Machine-learning estimates, not calculations

tetragonal Co₂B(101) grown on anti-Ruddlesden–Popper Ca₄Bi₂O(001) / estimated r2SCAN+rVV10 (remark: this method failed a lab check: work of separation) / work of interfacial separation: 1.6 J/m^2
tetragonal Sr₂Nb₅O₉(001) grown on stannite Cu₂CdGeTe₄(001) / estimated r2SCAN+rVV10 (remark: this method failed a lab check: work of separation) / work of interfacial separation: 1 J/m^2
film of Fe(110) on aluminium diboride-structured MgB₂(101̄1) / estimated r2SCAN+rVV10 (remark: this method has passed no lab check, and failed one on pairs that react) / work of separation (WoS): 4 J/m^2
tetragonal Y₂BiO₂(001) grown on tetragonal TlInSe₂(110) / estimated r2SCAN+rVV10 (remark: this method failed a lab check: work of separation) / work of interfacial separation: 1.9 J/m^2
α-V₃S(110) grown on β-Mo₂N(001) / estimated r2SCAN+rVV10 / work of interfacial separation: 3.2 J/m^2
hexagonal Ni₃N(0001) grown on monoclinic Te₂O₅(100) / estimated r2SCAN+rVV10 (remark: this method failed a lab check: work of separation) / work of interfacial separation: 2.7 J/m^2
α2-Ti₃Al(0001) grown on tetragonal Ta₅Si₃(110) / estimated r2SCAN+rVV10 / work of interfacial separation: 4.4 J/m^2
tetragonal ZrS(001) grown on orthorhombic Mo₂C(111) / estimated r2SCAN+rVV10 / work of interfacial separation: 2.1 J/m^2